Neural-network predictions for known or invented materials

We ran ML-r2SCAN meta-GGA on MgIn12Ga6 (R-3) and found that its predicted energy band gap is 0.00 eV.
We ran ML-r2SCAN meta-GGA on Rb2ZrW3O12 (C2) and found that its effective mass of electrons is 3.1 m_e.